Estimates, from a fitted model

For each compound: ML-estimated dielectric constant; ML-estimated thermal conductivity [W m⁻¹ K⁻¹]; ML-estimated highest phonon frequency [cm⁻¹]; ML-estimated band gap energy [eV]
Al0.84B0.16N: 10, 10, 990, 5.84
LuMgMoRbS6: 10, 1.3, 480, 1.94
Gd2PtCoO6: 15, 3.6, 630, 1.98
cobalt yttrium niobium oxide (Co3YNb3O12): 24, 1.8, 830, 2.15
strontium titanium zinc oxide (SrTi2ZnO6) (P4mm): 340, 3.0, 770, 3.32
N6NiO10: 4.6, 2.3, 1800, 3.30
NaTlBr4: 9, 0.45, 220, 2.56
CaO7Si2Sr2: 9, 1.9, 1000, 6.86
O4Sr2Te: 11, 1.6, 700, 3.73
Se8Te3Zn2: 26, 0.8, 240, 1.23
Ni2P0.1As1.9H4O9: 7.1, 3.4, 2400, 4.04
calcium strontium copper oxide (Ca1.95Sr0.05CuO3): 14, 3.5, 670, 1.72
Sr0.95Ge0.05Se: 10, 3.9, 160, 3.53
beryllium cadmium fluoride (BeCdF4): 6.9, 2.9, 720, 7.92
BaNiO6SrW: 17, 2.6, 850, 3.13
Cl3In: 6.4, 1.7, 310, 5.10
DyH5O8S2: 6.6, 1.3, 2700, 6.73
Eu2Fe2O3Se2: 17, 2.9, 470, 1.33
erbium orthoaluminate (ErAlO3): 16, 6.7, 730, 7.85
AsO7PZn2: 9, 3.2, 1200, 4.97
lead cadmium fluoride (Pb0.41Cd0.59F2): 14, 1.3, 350, 5.98
FeSCl: 9, 4.9, 450, 1.63
potassium orthophosphate (K3PO4): 6.9, 1.6, 1000, 6.10
CsF5Se: 6.0, 0.64, 610, 5.74